Surrogate-model predictions for materials that may not exist:

a-SiKPMgOx (Si:K:P:Mg = 45:33:13:9) by ML-r²SCAN+rVV10 (remark: a learned potential made the glass) -> formation energy -2.76 eV/atom
amorphous S73P27 oxide by ML-r2SCAN (remark: a learned potential made the glass) -> static dielectric constant 5.85